Surrogate-model predictions

W2B(211) on a LaSF(001) substrate by ML-predicted r2SCAN+rVV10 (remark: this method failed a lab check: work of separation) => work of separation 1.85 J m⁻²
Pm-3m NbIr3(111) on C2/m NbTe2(20-1) by ML-predicted r2SCAN+rVV10 => work of separation 1.89 J m⁻²